Surrogate-model predictions

Within ML-HSE06, Cl replacing an O atom next to a Mg atom occupying an Al site in theta-Al2O3 (remark: shallow levels aren't counted) is found to have a ε(+2/+1) referenced to the valence band edge of 0.18 eV. Within ML-predicted HSE06, a complex of the C_O substitutional defect and the La vacancy at nearest-neighbour separation in A-type La2O3 is found to have a binding energy (positive if they attract) (between neutral defects) of 7.46 eV. The Ca-on-Sn substitution and the Al_Sn substitutional defect on neighbouring sites in rutile SnO2 was studied in estimated HSE06 (remark: shallow levels aren't counted), where its ε(-1/-2) measured down from the conduction band edge equals 1.32 eV. Within estimated r2SCAN, interstitial Pd atoms in the +2 charge state in BN (P63/mmc) (hexagonal) is found to have an energy barrier for diffusion (excluding formation) of 0.42 eV. Within surrogate HSE06, a nearest-neighbor pair of lanthanum at a gallium site and a cadmium atom occupying a gallium site in β-Ga2O3 is found to have a binding energy (positive if they attract) (Fermi level at the host's own trapped hole's level) of 0.02 eV. The Li_i-N_i complex in monoclinic HfO2 (P21/c) was studied in estimated HSE06, where its binding energy (attraction positive) for Li_i(+1) + N_i(+2) → Li_i–N_i(+3) equals -0.17 eV. Within ML-HSE06, the nearest-neighbour pair of an interstitial C atom and the H_i defect in wurtzite GaN (remark: shallow levels aren't counted) is found to have a E_C − ε(0/-1) of 0.03 eV. The Mn_Si-Ti_Si pair in 4H-SiC (P63mc) was studied in ML-HSE06 (remark: shallow levels aren't counted), where its 0/-1 level, VBM-referenced equals 1.48 eV. Fe substituting for Al paired with Zn on the Al site in wurtzite AlN (P63mc) was studied in surrogate HSE06, where its neutral binding energy equals 0.34 eV. An extra F atom between lattice sites in the first coordination shell of Re at a site normally held by Zr in monoclinic ZrO2 was studied in ML-predicted HSE06, where its binding energy evaluated at the host's own trapped hole's level equals -0.69 eV. A complex of an interstitial H atom and Li at an interstitial site at nearest-neighbour separation in zinc-blende GaAs was studied in estimated HSE06, where its binding energy (positive if they attract) (Fermi level at the conduction band's bottom) equals 0.8 eV. Mo on interstitial sites in the +2 charge state in zinc-blende GaSb was studied in ML-estimated HSE06, where its migration barrier equals 1.17 eV. Ti-site Hf with an adjacent Ti vacancy in TiN (Fm-3m) (rock-salt) was studied in surrogate r2SCAN, where its kinetic barrier to long-range diffusion equals 4.53 eV. A vacancy on the Hf sublattice directly beside Sr on the Zr sublattice in Hf0.5Zr0.5O2 in hafnia's polar orthorhombic form, with Hf and Zr in alternate (001) planes was studied in ML-predicted HSE06, where its binding energy of the complex formed via Sr_Zr(-2) + v_Hf(-4) → Sr_Zr–v_Hf(-6) equals -0.65 eV. Within ML-estimated HSE06, the As_S-P_S pair in 2H-MoS2 (P63/mmc) (remark: shallow levels aren't counted) is found to have a transition level above valence band (0/-1) of 0.25 eV. The Pt_Rh–V_Rh complex in Rh (fcc) was studied in estimated r2SCAN, where its hopping barrier for long-range diffusion equals 1.92 eV. Within ML-predicted HSE06, the Se_O-O_i pair in InGaZnO4 (P2/m) (an ordered alloy) is found to have a binding energy (positive if they attract) (Fermi level at the valence band's top) of 0.54 eV. Within ML-predicted HSE06, C at an O site beside substitutional Be on the In sublattice in bixbyite In2O3 is found to have a defect-pair binding energy for Be_In(-1) + C_O(+4) → Be_In–C_O(+3) of 3.05 eV. Within estimated HSE06, Li substituting for Ge as a nearest neighbour of a single N atom replacing O in rutile GeO2 is found to have a neutral-state association energy of 2.21 eV. Within estimated HSE06, interstitial copper beside a lithium atom occupying a beryllium site in wurtzite BeO is found to have a binding energy of the complex formed via Li_Be(-1) + Cu_i(+2) → Li_Be–Cu_i(+1) of 1.86 eV. Within estimated HSE06, Al on the Zn sublattice with one Re atom in place of a host Zn atom as its nearest neighbour in zinc-blende ZnTe is found to have an energy released by the reaction Al_Zn(+1) + Re_Zn(-1) → Al_Zn–Re_Zn(0) of 0.41 eV. The Br_Ru–V_Ru complex in Ru (P63/mmc) (hcp) was studied in ML-estimated r2SCAN, where its migration energy equals 2.01 eV. Within surrogate HSE06, the Ta_Zn substitutional defect adjacent to C at a site normally held by O in zincite (ZnO) (remark: shallow levels aren't counted) is found to have a location of ε(+2/+1) above the valence band edge of 1.75 eV. The C_N-Ca_Si complex in β-Si3N4 was studied in ML-estimated HSE06 (remark: shallow levels aren't counted), where its transition level above valence band (-1/-2) equals 3.09 eV. Within ML-predicted HSE06, Lu at a site normally held by Al adjacent to a single Hf atom replacing Al in rhombohedral LaAlO3 (R-3c) (remark: shallow levels aren't counted) is found to have a transition level for +2/+1 relative to the VBM of 0.19 eV. The +2 state of interstitial Ge in CdTe (zinc-blende) was studied in ML-r2SCAN, where its hopping barrier for long-range diffusion equals 0.79 eV. Within ML-estimated HSE06, the Se-on-P substitution in the first coordination shell of Se occupying one P site in zinc-blende GaP (F-43m) is found to have a binding energy evaluated at the valence band's top of -0.36 eV. Within ML-predicted HSE06, the 1NN complex of Ag at a site normally held by Ge with an interstitial Be atom in zinc-blende SiGe (an ordered alloy) is found to have a fixed-charge binding energy for Ag_Ge(0) + Be_i(0) → Ag_Ge–Be_i(0) of 1.37 eV. A complex of Y at a site normally held by Ga and S at a site normally held by As at nearest-neighbour separation in CuAu-I ordered InGaAs2 (an ordered alloy) was studied in estimated HSE06, where its binding energy (positive if they attract) (S_As(+1) + Y_Ga(0) → S_As–Y_Ga(+1)) equals 0.29 eV. A phosphorus atom occupying a germanium site next to an iron interstitial in diamond-cubic Ge (Fd-3m) was studied in ML-estimated HSE06, where its binding energy (positive if they attract) (P_Ge(+1) + Fe_i(0) → P_Ge–Fe_i(+1)) equals 0.06 eV. The nearest-neighbour configuration of a single Sr atom replacing W and Sr substituting for W in bulk 2H-WSe2 was studied in ML-predicted HSE06, where its binding energy associated with Sr_W(-1) + Sr_W(0) → Sr_W–Sr_W(-1) equals 1.92 eV. A nearest-neighbor pair of Se on the Si site and a Sb_Si substitution in silicon was studied in ML-estimated HSE06, where its association energy for Sb_Si(+1) + Se_Si(0) + e⁻ → Sb_Si–Se_Si(0) equals 0.78 eV.